Estimates, from a fitted model

# ML-estimated melting temperature [K]; ML-estimated θ_D [kelvin]; ML-estimated thermal conductivity [W/(m K)]; ML-estimated bulk modulus B [gigapascals]; ML-estimated energy of formation [eV per atom]
TcAgS4 1021, 220, 1.76, 45.2, -0.37
Mg3SF12 746, 440, 3.07, 36.6, -3.13
TaPbSe3 (space group P21/c) 1348, 170, 0.75, 45.9, -0.75
LiN 856, 580, 26.5, 47.1, -0.33
chlorine monoxide 157, 150, 2.28, 6.7, -0.15
ZrBa2Si2 1500, 220, 1.59, 39.8, -0.55
BiRbI4Cl2 598, 100, 0.341, 11.3, -0.85
Nd2CeAsSeO6 1782, 340, 1.72, 107, -3.00
Ir2Ta 2714, 330, 17.6, 318, -0.60
gold monosulfide 858, 140, 4.08, 34.7, -0.04
Cs3NdSb3Te3I9 821, 120, 0.248, 13.9, -0.96
In5Yb 760, 160, 23.9, 46.5, -0.30
Cs2K4Ca3Sb4 1073, 160, 0.86, 17.4, -0.78
SnBa2 1337, 140, 0.70, 21.6, -0.68
ReAlKHO6 991, 340, 2.18, 37.9, -2.14
GdBiSb 1363, 180, 9.3, 58, -0.81
I2O7 465, 270, 5.6, 28.2, -0.14